ML-r2SCAN shifted to the HSE06 gap gives Al2WN4 in P2_1/c a double refraction at long wavelengths of 0.14.
ML-r2SCAN+rVV10 shifted to the HSE06 gap gives C12H12N2O2Se in P-1 a double refraction at long wavelengths of 0.5.